1. A15 Cr3Si(100)/rhombohedral KYS2(0001) stack: ML-r2SCAN+rVV10 interface dipole potential step ΔV 2.59 eV